# ML estimates

[ML-DFT-r2SCAN] Ti5HfRh2 (space group I4/mmm): K0 = 147 GPa